Estimated by a model fitted to DFT

crystalline InGaZnO4, with Ga and Zn ordered in rows, P_Zn-V_Ga complex; ML-predicted HSE06 (remark: shallow levels aren't counted); +2/+1 level, VBM-referenced 0.69 eV